{"compound": "junction between GaAs and Zn0.125Cd0.4375Mg0.4375S, (110) orientation, at the in-plane lattice constant of GaP0.875Sb0.125", "method": "ML-HSE06 with spin–orbit coupling", "remark": "this method failed a lab check", "CBO (Zn0.125Cd0.4375Mg0.4375S relative to GaAs) [eV]": -0.23}
{"compound": "P-4m2 Si3Ge(112) [diamond structure (110)] on I-42d CuGaTe2(110)", "method": "ML-r2SCAN+rVV10", "remark": "this method failed a lab check", "work of separation per unit area [J/m2]": 1.61}
{"compound": "V2MoSe4S2", "space_group": "P3m1", "method": "ML-r2SCAN+rVV10", "predicted band-gap energy [eV]": 0.00}
{"compound": "Zr (0001) in contact with C (001) (diamond type)", "method": "ML-r2SCAN+rVV10 with HSE06 band edges", "Schottky barrier to the conduction band [eV]": 4.12}